# Learned estimates of DFT results for real and hypothetical materials

With ML-r²SCAN+U, we obtain for monoclinic VCu₃Si₂TeO₁₂ (space group Cc) a rigidity modulus of 51 GPa.
Calculations on orthorhombic Pd₆Cu₅Ge (space group Cmmm) with ML-r2SCAN yield a rigidity modulus of 53 GPa.
With ML-r²SCAN+U, we obtain for Ca3MnO4 (space group Pm-3m) a rigidity modulus of 80 GPa.
With ML-r2SCAN, we obtain for monoclinic Rh₃PdIn₄ (space group P2₁/m) a rigidity modulus of 49 GPa.
With ML-r2SCAN, we obtain for tetragonal Mo₂MgZnN (space group P4/mmm) a rigidity modulus of 100 GPa.
With ML-r2SCAN, we obtain for tetragonal Ni₄Al₅S (space group I4/mmm) a rigidity modulus of 39 GPa.
With ML-r2SCAN, we obtain for orthorhombic CaRhCu (space group Imma) a rigidity modulus of 42 GPa.
Calculations on trigonal Hf₁₃Co₆Ni₁₂ (space group P3̄1m) with ML-r²SCAN+D3 yield a rigidity modulus of 56 GPa.
With ML-r2SCAN, we obtain for YInSnSe3 (space group P21/m) a rigidity modulus of 13 GPa.
With ML-r2SCAN, we obtain for Na2PtAs (space group Cmcm) a rigidity modulus of 20 GPa.
With ML-r2SCAN, we obtain for K3NaCd2Bi2O (space group Immm) a rigidity modulus of 14 GPa.
Calculations on monoclinic SnHg₅Cd₁₂Se₆S₁₂ (space group Cm) with ML-r²SCAN+rVV10 yield a rigidity modulus of 13 GPa.
With ML-r2SCAN, we obtain for Ti4Ba2CO (space group P-3m1) a rigidity modulus of 31 GPa.
With ML-r2SCAN, we obtain for monoclinic Sc₉Al₇In₇Ga₉O₄₈ (space group P2₁) a rigidity modulus of 91 GPa.
With ML-r²SCAN+rVV10, we obtain for monoclinic Bi₂CdS₄ (space group C2/m) a rigidity modulus of 17 GPa.
Calculations on orthorhombic LaAg₇Al₅ (space group Imm2) with ML-r2SCAN yield a rigidity modulus of 41 GPa.